formula & symmetry & method & remark & highest zone-center phonon [cm-1] \\
\hline
SrSiAs$_{2}$ & I$\bar{4}$2d & ML-r2SCAN meta-GGA & without LO-TO splitting & 402 \\
neodymium copper selenide (Nd$_{2}$Cu$_{2}$Se$_{5}$) & Pbam & ML-r2SCAN meta-GGA & without LO-TO splitting & 237 \\
sodium gallium telluride (Na$_{2}$Ga$_{2}$Te$_{3}$) & R32 & ML-HSE06+D3 & without LO-TO splitting & 249 \\
TlRh2O4 & Pmmn & ML-r2SCAN meta-GGA & without LO-TO splitting & 584 \\
ordered GaSe$_{0.5}$S$_{0.5}$ & P$\bar{6}$m2 & ML-r2SCAN+rVV10 & without LO-TO splitting & 349 \\
Ag$_{2}$BeSiS$_{4}$ & I$\bar{4}$ & ML-HSEsol & without LO-TO splitting & 573 \\
La$_{6}$Te$_{2}$SeO$_{6}$ & I4/mmm & ML-r2SCAN meta-GGA & without LO-TO splitting & 495 \\
Co2AgSi2 & P-3m1 & ML-r2SCAN meta-GGA & without LO-TO splitting & 421 \\
silver chromium sulfide (AgCr$_{5}$S$_{8}$) & P2$_{1}$/m & ML-r2SCAN meta-GGA & without LO-TO splitting & 389 \\
Zr$_{3}$Mn$_{3}$V$_{11}$Re$_{3}$O$_{38}$ & Cm & ML-r2SCAN+U & without LO-TO splitting & 858 \\
rubidium gadolinium cobalt oxide (Rb$_{3}$Gd$_{3}$Co$_{4}$O$_{12}$) & P3$_{1}$12 & ML-r2SCAN+U & without LO-TO splitting & 730 \\
rubidium sodium gallium oxide (RbNa$_{2}$GaO$_{3}$) & P2$_{1}$ & ML-r2SCANh & without LO-TO splitting & 678 \\